Surrogate-model predictions for possibly hypothetical materials

I4/mmm Ba2ZrS4(001) on Fm-3m PbSe(100), fit 2
functional: ML-r2SCAN+rVV10 with HSE06 band edges
conduction offset (film less substrate): -0.1 eV

LaPtAl [Imm2]
functional: ML-r2SCAN meta-GGA
bulk over shear modulus: 2.9

Ru2RhCo [P4mm]
functional: ML-r2SCAN meta-GGA
least unscreened plasma energy over polarisations: 4.2 eV

Sr9Ge7Ir3O13 [Cc]
functional: ML-r2SCAN meta-GGA
highest phonon frequency: 724 cm-1

TlBi2O4F [P4/mmm]
functional: ML-r2SCAN meta-GGA
r2SCAN gap without the coupling: 1.6 eV

Hf2PtGa [P2_1/m]
functional: ML-r2SCAN meta-GGA
lowest plasmon: 16 eV

Rh4SiSb3 [Pm]
functional: ML-r2SCAN meta-GGA
formation energy with spin-orbit coupling: -0.6 eV/atom

SrPbF6 [R-3]
functional: ML-r2SCAN meta-GGA
total infrared intensity: 1609 km/mol

CsPt2Se3 [R-3m]
functional: ML-r2SCAN+SOC
valence spin splitting coefficient α: 0.000 eV Å

Ti2Co2SnTe [C2/m]
functional: ML-HSE06 hybrid DFT
estimated least direct gap: 1.4 eV

Cs2CeBr6 [P-4]
functional: ML-r2SCAN+rVV10
electron density of states mass: 34 m_e

Ag2ScHg2 [P4/mbm]
functional: ML-r2SCAN meta-GGA
bulk over shear modulus: 3.2

Tb2Hf2O7 pyrochlore
functional: ML-r2SCAN meta-GGA
mean longitudinal polar phonon: 64 meV

SrPtBN [P4/nmm]
functional: ML-r2SCAN meta-GGA
sunlight absorbed by an opaque piece: 62 %

Bi2MnSnS6 [R3]
functional: ML-r2SCAN+SOC
conduction spin splitting coefficient α: 0.713 eV Å

Ag2NiFeF7 [Imma]
functional: ML-r2SCAN+U
hydrostatic bulk modulus: 87 GPa

PdAlO(PO4) [Pnma], T = 300 K
functional: ML-r2SCAN+U
tunnelling percent of conductivity: 5

La4Co3Ge8 [P4/m]
functional: ML-r2SCAN meta-GGA
rms Fermi velocity: 2.9 ×10⁵ m/s

ordered CuIn0.5Ga0.5Te2 [I-4], T = 300 K
functional: ML-r2SCAN+rVV10
median free path (heat carriers): 161 nm

Ga3SbAs2 [P-42_1m]
functional: ML-HSE06 hybrid DFT
estimated least direct gap: 0.8 eV

TiTaCd2 [I-4m2]
functional: ML-r2SCAN meta-GGA
daylight through a 10 nm film: 25 %

Zr5MnRu4 [P4/mmm]
functional: ML-r2SCAN meta-GGA
interband ε2 (0.5 eV): 54

Ti7InCo6Si2Ni2 [F-43m]
functional: ML-r2SCAN meta-GGA
reflectance (dip in reflectance): 51 %

Li2HgSnTeS3 [Cm]
functional: ML-r2SCAN+rVV10
gap slope with pressure: 53 meV/GPa